ML estimates for possibly hypothetical materials:

Na2MgBi2Cl10 [P-1, triclinic] was studied in ML-r2SCAN + SOC, where its r2SCAN gap with the coupling equals 3.26 eV.
NaCdF3 [R3c, rhombohedral] was studied in ML-r2SCAN + SOC, where its r2SCAN gap with the coupling equals 4.12 eV.